These calculated values have been blurred a little, so none is exact

Formula  Space group  Case  Method  Remark  Transition level above valence band (0/-2) [eV]
monoclinic hafnium dioxide  P2_1/c  S substitutional on O complexed with a Sn substitutional on Hf  approximate DFT-HSE06  a level of S_O–Sn_Hf may be missing  4.99